Machine-learning estimates, not calculations

ML-estimated r2SCAN+rVV10 predicts that TiS3(001) covered by SrTl(110) (remark: this method failed a lab check: work of separation) has an ideal work of separation of 1.16 J m⁻².
ML-estimated r2SCAN+rVV10 gives cubic PbTiO3(110) covered by CrB(010) (remark: this method failed a lab check: work of separation) an ideal work of separation of 2.44 J m⁻².
ML-estimated r2SCAN+rVV10 gives hexagonal CdSe(10-10) covered by Nb3Ge(100) (remark: this method failed a lab check: work of separation) an ideal work of separation of 1.8 J m⁻².
ML-estimated r2SCAN+rVV10 predicts that Im-3m Fe(100) on Cmcm Pd3Te2(010) has an ideal work of separation of 3.23 J m⁻².
ML-estimated r2SCAN+rVV10 gives Fe(100) covered by Ta3Al2C(100) an ideal work of separation of 3.91 J m⁻².
ML-estimated r2SCAN+rVV10 predicts that rhombohedral LaAlO3(11-20) covered by rhombohedral GeTe(11-20) has an ideal work of separation of 0.71 J m⁻².
ML-estimated r2SCAN+rVV10 predicts that Fm-3m Rh(110) on P21/m PbTi3O7(001) (remark: this method failed a lab check: work of separation) has an ideal work of separation of 1.69 J m⁻².
ML-estimated r2SCAN+rVV10 predicts that CsN3(110) covered by ZrMo2(111) (remark: this method failed a lab check: work of separation) has an ideal work of separation of 0.95 J m⁻².
ML-estimated r2SCAN+rVV10 predicts that Y2Si2O7(110) covered by Nb3B2(100) (remark: this method failed a lab check: work of separation) has an ideal work of separation of 1.77 J m⁻².
ML-estimated r2SCAN+rVV10 predicts that P63/mmc Mg(0001) on P21212 Pd7Se4(010) has an ideal work of separation of 2.54 J m⁻².
ML-estimated r2SCAN+rVV10 gives Ta(100) covered by MoP(0001) an ideal work of separation of 5.08 J m⁻².
ML-estimated r2SCAN+rVV10 predicts that BaCl2(001) covered by MoSi2(110) (remark: this method failed a lab check: work of separation) has an ideal work of separation of 0.86 J m⁻².